Machine-learning estimates for possibly hypothetical materials.

Calculations on the interface of β-(AlₓIn₁₋ₓ)₂O₃ (x = 0.125) with β-Al₀.₂₅In₀.₅Ga₁.₂₅O₃, strained to β-Ga₂O₃ (2̄01) with an ML model of a dielectric-dependent hybrid + SOC (remark: this method failed a lab check) yield an electron barrier from the first layer into the second of 0.50 eV.
Calculations on PbRhGeO (P4/nmm) with ML-r²SCAN yield a plasma frequency of 3.73 eV.
Calculations on the interface between crystalline TaN and amorphous ZrO₂, with 7 interfacial O atoms per nm² with ML-r²SCAN (remark: a learned potential made the glass; this method failed a lab check) yield an effective work function of 5.11 eV.
With ML-r²SCAN, we obtain for amorphous Ti oxynitride with 49% N (remark: a learned potential made the glass) a static dielectric constant of 36.7.
Calculations on the rhombohedral GeTe (112̄0)/tetragonal CuAu (101) interface with ML-r²SCAN+rVV10 (remark: this method failed a lab check) yield a work of separation of 1.30 J/m².
With ML-r²SCAN with HSE06 band edges, we obtain for the interface between Hf₂Ga₃ and 3C-SiC (001) (remark: this method failed a lab check) an electron barrier of 0.47 eV.
With ML-r²SCAN with HSE06 band edges, we obtain for the interface between YRh₅ and 6H-SiC (0001̄) (remark: this method failed a lab check) an electron barrier of 0.92 eV.
With ML-r²SCAN+rVV10 with HSE06 band edges, we obtain for the cubic Mg₂Ge (110)/tetragonal CdZnTe₂ (100) [zincblende (110)] interface, fit 3 a valence offset (film less substrate) of 0.98 eV.